Surrogate-model predictions

Pm-3m LaMg(111) on R-3m Bi4Se3(0001); surrogate r2SCAN+rVV10; work of separation per unit area 2.8 J/m^2
Hf(10-10) [P6_3/mmc]/Zn(0001) [P6_3/mmc] interface; surrogate r2SCAN+rVV10; work of separation per unit area 2.9 J/m^2
NbRh3(110) [Pm-3m]/LaGaO3(001) [Pnma] interface; surrogate r2SCAN+rVV10 (remark: this method failed a lab check: work of separation); work of separation per unit area 2.4 J/m^2
PdCoO2(0001) [R-3m]/NiCl2(0001) [R-3m] interface; surrogate r2SCAN+rVV10 (remark: this method failed a lab check: work of separation); work of separation per unit area 1 J/m^2
Fm-3m Pt(111) on P63/mmc Na3P(10-10); surrogate r2SCAN+rVV10 (remark: this method failed a lab check: work of separation); work of separation per unit area 1.9 J/m^2
Pm-3m PaIr3(110) on Pnma Nd2S3(101); surrogate r2SCAN+rVV10 (remark: this method failed a lab check: work of separation); work of separation per unit area 2.1 J/m^2
NdTe(100) [Fm-3m]/NiSb2(010) [Pnnm] interface; surrogate r2SCAN+rVV10; work of separation per unit area 1.1 J/m^2
LuNiSb(110) [F-43m]/KLaS2(0001) [R-3m] interface; surrogate r2SCAN+rVV10; work of separation per unit area 0.3 J/m^2
ZrRu(100) [Pm-3m]/NiB(110) [Cmcm] interface; surrogate r2SCAN+rVV10; work of separation per unit area 4.2 J/m^2
RuB2(001) [Pmmn]/TaNi3(010) [Pmmn] interface; surrogate r2SCAN+rVV10; work of separation per unit area 5.6 J/m^2
Na2HgO2(001) [I4/mmm]/CsHgF3(100) [Pm-3m] interface; surrogate r2SCAN+rVV10; work of separation per unit area 1 J/m^2
Ca2Ge(001) [Pnma]/NbBO4(110) [I4_1/amd] interface; surrogate r2SCAN+rVV10; work of separation per unit area 1.6 J/m^2
I4/mcm Mo5Si3(110) on P4/mmm TiAl(101); surrogate r2SCAN+rVV10; work of separation per unit area 3.9 J/m^2
Au(110) [Fm-3m]/TaON(100) [P2_1/c] interface; surrogate r2SCAN+rVV10 (remark: this method failed a lab check: work of separation); work of separation per unit area 0.9 J/m^2
NdTe(100) [Fm-3m]/Ti(10-10) [P6_3/mmc] interface; surrogate r2SCAN+rVV10; work of separation per unit area 2.2 J/m^2
WP2(010) [Cmc2_1]/ThNi2(0001) [P6/mmm] interface; surrogate r2SCAN+rVV10; work of separation per unit area 4 J/m^2
trigonal boria-type B2O3(01−11) covered by Nb(110); surrogate r2SCAN+rVV10 (remark: this method failed a lab check: a work of adhesion's change between two substrates); interface separation energy 1 J/m^2
Sr2Nb2O7(010) [Cmc2_1]/LaTaO4(100) [P2_1/c] interface; surrogate r2SCAN+rVV10; work of separation per unit area 1.6 J/m^2
Ta2Se(001) [P4/nmm]/CuSe2(010) [Pnnm] interface; surrogate r2SCAN+rVV10; work of separation per unit area 0.4 J/m^2
Mo2GaC(0001) [P6_3/mmc]/Mo2C(010) [Pbcn] interface; surrogate r2SCAN+rVV10; work of separation per unit area 5.2 J/m^2
GaN(110) [F-43m]/Mg2Ge(110) [Fm-3m] interface; surrogate r2SCAN+rVV10; work of separation per unit area 2.2 J/m^2
Al(111) [Fm-3m]/GeO2(10-10) [P3_121] interface; surrogate r2SCAN+rVV10 (remark: this method failed a lab check: work of separation); work of separation per unit area 2.6 J/m^2
V(110) [Im-3m]/Ni3Ge(100) [Pm-3m] interface; surrogate r2SCAN+rVV10; work of separation per unit area 6.3 J/m^2
Fe3Al(100) [Fm-3m]/RbGeI3(100) [Pm-3m] interface; surrogate r2SCAN+rVV10 (remark: this method failed a lab check: work of separation); work of separation per unit area 1.2 J/m^2
IrO2(100) [P4_2/mnm]/Bi2Al4O9(010) [Pbam] interface; surrogate r2SCAN+rVV10 (remark: this method failed a lab check: work of separation); work of separation per unit area 1 J/m^2
ZnGeAs2(101) [I-42d]/BaSnO3(110) [Pm-3m] interface; surrogate r2SCAN+rVV10; work of separation per unit area 0.9 J/m^2
Ru(10-10) [P6_3/mmc]/ScGe2(021) [Cmcm] interface; surrogate r2SCAN+rVV10; work of separation per unit area 3.9 J/m^2
K2O(111) [Fm-3m]/RbHoS2(10-14) [R-3m] interface; surrogate r2SCAN+rVV10; work of separation per unit area 0.5 J/m^2
La(0001) [P6_3/mmc]/TiSb2(112) [I4/mcm] interface; surrogate r2SCAN+rVV10; work of separation per unit area 2.3 J/m^2
V3B4(110) [Immm]/TaMoN(001) [P4/nmm] interface; surrogate r2SCAN+rVV10; work of separation per unit area 3.6 J/m^2
YGe3(010) [Cmcm]/ThNi2(10-11) [P6/mmm] interface; surrogate r2SCAN+rVV10; work of separation per unit area 3 J/m^2
YH2(111) [Fm-3m]/CuSbS2(001) [Pnma] interface; surrogate r2SCAN+rVV10 (remark: this method failed a lab check: work of separation); work of separation per unit area 2.1 J/m^2